Machine-learning estimates, not calculations

ScPt$_{3}$(111)/Ho(0001) junction by ML-predicted r²SCAN+rVV10 -> ideal work of separation (W$_{sep}$) 4 J m⁻²
Cmmm Ta5B6(111) on Im-3m Na(100) by ML-predicted r²SCAN+rVV10 -> ideal work of separation (W$_{sep}$) 1.4 J m⁻²
CaSe(100)/KLaTe$_{2}$(10$\bar{1}$4) junction by ML-predicted r²SCAN+rVV10 -> ideal work of separation (W$_{sep}$) 0.4 J m⁻²
R-3c LaAlO3(10-14) on Pnma LaFeO3(100) by ML-predicted r²SCAN+rVV10 -> ideal work of separation (W$_{sep}$) 3.3 J m⁻²
Nb(110)/VIr$_{3}$(111) junction by ML-predicted r²SCAN+rVV10 -> ideal work of separation (W$_{sep}$) 5.4 J m⁻²
ScSi(001)/CdTe(110) junction by ML-predicted r²SCAN+rVV10 (remark: this method failed a lab check: work of separation) -> ideal work of separation (W$_{sep}$) 0.9 J m⁻²
MoGe$_{2}$(101)/BaHI(001) junction by ML-predicted r²SCAN+rVV10 (remark: this method failed a lab check: work of separation) -> ideal work of separation (W$_{sep}$) 0.5 J m⁻²
HfH$_{2}$(101)/Zr$_{3}$O(10$\bar{1}$1) junction by ML-predicted r²SCAN+rVV10 -> ideal work of separation (W$_{sep}$) 2.6 J m⁻²